These calculated values have been blurred a little, so none is exact

monoclinic HfO2, complex of Sr at the Hf position and F at the O position
functional: approximate HSE06 hybrid DFT
remark: the host may rearrange around F_O–Sr_Hf(+1)
(+1/-1) thermodynamic transition level above the valence band edge: 0.97 eV